# Surrogate-model predictions for known or invented materials (not calculations)

Calculations on CoSe<sub>2</sub> (space group Pbcn) with ML-r2SCAN yield a magnitude of the spin polarization at the Fermi level of 100.0 %.
Calculations on Cu<sub>i</sub> in Al<sub>2</sub>SnO<sub>4</sub> (space group Ama2) with ML-r²SCAN, against HSE06's band edges yield a distance of the deepest charge transition level from the closer band edge of 1.46 eV.